formula; space group; functional; absolute DOS spin polarization at EF [%]
cobalt bismuth oxide Co4BiO9; Fmmm; ML-r2SCAN meta-GGA; 89.9